| Compound | Space group | Case | Method | Remark | Result |
|---|---|---|---|---|---|
| Ba3Ge6O9N4 | P3 | - | ML-r2SCAN | - | bulk elastic modulus 77 GPa |
| PbTa/a-ZrO2 interface | - | - | ML-r2SCAN | a learned potential made the glass | ideal work of separation with unrelaxed surfaces 0.37 J/m2 |
| Ag2GaBTe4 | I-4 | (105) surface | ML-r2SCAN | - | valence band maximum below the vacuum level 5.23 eV |
| glassy Sc0.4Si0.35Ta0.17Y0.08OxNy (N/(N+O) = 0.34) | - | - | ML-r2SCAN | a learned potential made the glass | energy of formation (E_form) -2.58 eV atom⁻¹ |